# Estimates from a network trained on simulations for materials that may not exist

We ran ML-r²SCAN on Sc2W2Ge2Mo in #12 and found that its ħω of the lowest plasmon is 19.0 eV.

We ran ML-r²SCAN on PrMoRu3W in #14 and found that its ħω of the lowest plasmon is 11.6 eV.

When Pt3Ga4 in C2/m is calculated with ML-r²SCAN, the ħω of the lowest plasmon is 15.4 eV.

When LaZn3Ga3RhAu9 in #6 is calculated with ML-r²SCAN, the ħω of the lowest plasmon is 11.4 eV.

When Ca3Pd2 in #164 is calculated with ML-r²SCAN, the ħω of the lowest plasmon is 8.4 eV.

We ran ML-r²SCAN on Cr2NiRh9 in #123 and found that its ħω of the lowest plasmon is 9.4 eV.

We ran ML-r²SCAN on YbEuMgCuSb4 in #8 and found that its ħω of the lowest plasmon is 14.2 eV.

We ran ML-r²SCAN on Sc3HfNi4 in #139 and found that its ħω of the lowest plasmon is 13.7 eV.

We ran ML-r²SCAN on Cu8GaSi2 in #71 and found that its ħω of the lowest plasmon is 16.4 eV.

When Dy3Pd7Zn2 in #166 is calculated with ML-r²SCAN, the ħω of the lowest plasmon is 9.9 eV.

When TaPtPd6 in #139 is calculated with ML-r²SCAN, the ħω of the lowest plasmon is 12.2 eV.

We ran ML-r²SCAN on Lu2PdSi3 in P63/mmc and found that its ħω of the lowest plasmon is 16.7 eV.

We ran ML-r²SCAN on YbCr2Ga2 in #131 and found that its ħω of the lowest plasmon is 14.8 eV.

When TiNbPt2 in #123 is calculated with ML-r²SCAN, the ħω of the lowest plasmon is 12.9 eV.

When Y2AgZn4Mg3 in #115 is calculated with ML-r²SCAN, the ħω of the lowest plasmon is 12.0 eV.

When Ag5Sb4 in I4/m is calculated with ML-r2SCAN+rVV10, the ħω of the lowest plasmon is 11.9 eV.

We ran ML-r²SCAN on Rh6Y5Zn in #71 and found that its ħω of the lowest plasmon is 11.4 eV.

We ran ML-r²SCAN on Ti3Mo4Zn in P4/mmm and found that its ħω of the lowest plasmon is 12.8 eV.

When SiNiRhIn in #216 is calculated with ML-r²SCAN, the ħω of the lowest plasmon is 16.4 eV.

When TiNb2Mo6 in #2 is calculated with ML-r²SCAN, the ħω of the lowest plasmon is 10.8 eV.

When Sr2AlRh4Ga3 in #115 is calculated with ML-r²SCAN, the ħω of the lowest plasmon is 12.8 eV.

When Mn9In4Fe3N4 in #160 is calculated with ML-r²SCAN, the ħω of the lowest plasmon is 13.8 eV.

When La3Ir7Cu2 in #166 is calculated with ML-r²SCAN, the ħω of the lowest plasmon is 13.0 eV.

When Au3Bi2 in #194 is calculated with ML-r²SCAN, the ħω of the lowest plasmon is 10.2 eV.